Estimated by a model fitted to DFT

At the ML-estimated r2SCAN+rVV10 level, lead(001)/thortveitite-structured yttrium disilicate (110) (remark: this method failed a lab check: a work of adhesion's change between two substrates) shows a work of separation of 0.46 J/m2.
According to ML-estimated r2SCAN+rVV10, cobalt aluminide (110)/silicon nitride (0001) (β-silicon nitride type) (remark: this method failed its lab check) has a work of separation of 2.27 J/m2.
At the ML-estimated r2SCAN+rVV10 level, Cmcm NbB(001) on Pm-3m AuZn(110) shows a work of separation of 3.31 J/m2.
According to ML-estimated r2SCAN+rVV10, a tantalum triselenide (101̄)/ZrRu(100) junction has a work of separation of 2.67 J/m2.
According to ML-estimated r2SCAN+rVV10, a Rb₂HgO₂(001)/neodymium disulfide (010) junction has a work of separation of 0.57 J/m2.
According to ML-estimated r2SCAN+rVV10, a Ti₃O(0001)/Ni₂In₃(101̄0) junction has a work of separation of 3.86 J/m2.
At the ML-estimated r2SCAN+rVV10 level, a CuPN₂(100)/calcium iodide (0001) junction shows a work of separation of 0.42 J/m2.
At the ML-estimated r2SCAN+rVV10 level, a cubic tantalum nitride (100)/bismuth trifluoride (010) junction (remark: this method failed a lab check: work of separation) shows a work of separation of 1.8 J/m2.
According to ML-estimated r2SCAN+rVV10, P63/mmc Ti2AlC(0001) on I41md TaP(103) has a work of separation of 4.25 J/m2.
According to ML-estimated r2SCAN+rVV10, a gold(111)/Ni₃Sn₄(001) junction has a work of separation of 2.1 J/m2.
According to ML-estimated r2SCAN+rVV10, a zinc gallium telluride (001)/Cu₂CdSiTe₄(001) junction has a work of separation of 0.65 J/m2.
According to ML-estimated r2SCAN+rVV10, Al₃Sc(111)/Mg-terminated aluminium diboride-structured magnesium diboride (0001) (remark: this method has passed no lab check, and failed one on pairs that react) has a work of separation of 2.04 J/m2.
According to ML-estimated r2SCAN+rVV10, a PtCoO₂(0001)/B₁₃C₂(0001) junction has a work of separation of 6.34 J/m2.
At the ML-estimated r2SCAN+rVV10 level, a zinc(0001)/SrGd₂O₄(100) junction (remark: this method failed a lab check: work of separation) shows a work of separation of 0.69 J/m2.
According to ML-estimated r2SCAN+rVV10, a K₂MgH₄(001)/calcium fluoride (111) junction has a work of separation of 0.24 J/m2.
According to ML-estimated r2SCAN+rVV10, R-3m Sb(0001) on Fm-3m ThGe(100) has a work of separation of 0.8 J/m2.
According to ML-estimated r2SCAN+rVV10, a cobalt(II,III) oxide (110)/strontium hafnate (001) junction has a work of separation of 2.69 J/m2.
At the ML-estimated r2SCAN+rVV10 level, a hexagonal copper aluminum oxide (101̄0)/barium molybdate (001) junction shows a work of separation of 0.65 J/m2.
At the ML-estimated r2SCAN+rVV10 level, Ibam SiSe2(110) on Fd-3m MgAl2O4(100) shows a work of separation of 0.26 J/m2.
At the ML-estimated r2SCAN+rVV10 level, P63/mmc Cr2AlC(0001) on P-3m1 SrMg2Bi2(0001) (remark: this method failed a lab check: work of separation) shows a work of separation of 2.05 J/m2.
According to ML-estimated r2SCAN+rVV10, a scandium trialuminide (110)/LaMg(110) junction has a work of separation of 2.45 J/m2.
According to ML-estimated r2SCAN+rVV10, a Nb₃Pt(110)/Nb₅Se₄(110) junction has a work of separation of 2.87 J/m2.
According to ML-estimated r2SCAN+rVV10, a cobalt monosilicide (100)/magnesium fluoride (110) junction (remark: this method failed a lab check: work of separation) has a work of separation of 0.66 J/m2.
According to ML-estimated r2SCAN+rVV10, a Pt₃Si(111̄)/ruthenium(0001) junction has a work of separation of 4.45 J/m2.